Calculated results with some random noise added

We ran approximate HSE06 on a complex of phosphorus on the silicon site and an oxygen atom at an interstitial site in 4H-SiC and found that its ε(+1/-1) referenced to the valence band edge is 2.27 eV.
We ran approximate r2SCAN on Ni migration by the interstitial mechanism in GaN (space group P63mc) (wurtzite, charge 0) and found that its migration energy (within the (0 0 1) plane) is 0.96 eV.